Estimated by a model fitted to DFT

Q: What does ML-HSE06 give for the first-neighbour pair formed by one Na atom in place of a host Mo atom and Ti at a site normally held by Mo in 2H-MoS2 (P63/mmc) (remark: shallow levels aren't counted)?
A: The transition level above valence band (-1/-2) is 0.52 eV.

Q: What does ML-estimated HSE06 give for interstitial Li with one C atom in place of a host O atom as its nearest neighbour in alpha-quartz SiO2 (remark: shallow levels aren't counted)?
A: The E(+1/0) − E_VBM is 3.28 eV.

Task: estimate the ML-hybrid DFT (HSE06) result for a vanadium interstitial next to I replacing As in zinc-blende GaAs (F-43m, #216) (remark: shallow levels aren't counted).
Answer: transition level above valence band (+2/+1) 0.99 eV

Q: What does ML-predicted HSE06 give for the 1NN complex of In on the Al sublattice with Zr on the Al sublattice in α-Al2O3 (R-3c) (remark: shallow levels aren't counted)?
A: The -1/-2 thermodynamic level (from VBM) is 7.73 eV.

Q: What does estimated HSE06 give for substitutional S on the C sublattice beside Ag at a C site in 4H-SiC (remark: shallow levels aren't counted)?
A: The ε(+3/+2) referenced to the valence band edge is 0.16 eV.

Q: What does estimated HSE06 give for the nearest-neighbour pair of one Re atom in place of a host Hf atom and the F-on-O substitution in HfSiO4 (I41/amd) (remark: shallow levels aren't counted)?
A: The ε(-2/-3) referenced to the valence band edge is 6.3 eV.

Task: estimate the ML-predicted HSE06 result for Li on La's site next to interstitial N in A-type La2O3 (remark: shallow levels aren't counted).
Answer: +1/0 level, VBM-referenced 1.96 eV

Task: estimate the surrogate HSE06 result for the V_Hf-Cu_i pair in baddeleyite-type HfO2 (remark: shallow levels aren't counted).
Answer: +2/+1 ionization level above the VBM 0.94 eV

Task: estimate the ML-HSE06 result for a nearest-neighbor pair of Sr at a Ga site and As at a Ga site in cubic GaSb (remark: shallow levels aren't counted).
Answer: +1/0 charge-state transition energy above the VBM 0.49 eV

Task: estimate the surrogate HSE06 result for the Re_C-Sn_C pair in C (Fd-3m) (remark: shallow levels aren't counted).
Answer: +3/+2 charge-state transition energy above the VBM 1.04 eV

Q: What does ML-HSE06 give for the In monovacancy and the Ga_In substitutional defect side by side in zinc-blende InP (remark: shallow levels aren't counted)?
A: The transition level for -2/-3 relative to the VBM is 1.05 eV.

Q: What does ML-HSE06 give for a complex of boron in place of one aluminum atom and tungsten on the aluminum site in w-AlN (remark: shallow levels aren't counted)?
A: The transition level above valence band (+2/+1) is 2.53 eV.